Machine-learning estimates for possibly hypothetical materials (not simulated directly).

compound	space group	case	method	surface energy γ [J/m^2]
Ba8As5O	I-4	(211) surface	ML-r2SCAN+rVV10	0.60
In$_{2}$BrF$_{2}$	I4/mmm	(110)-oriented surface	ML-r2SCAN+rVV10	0.24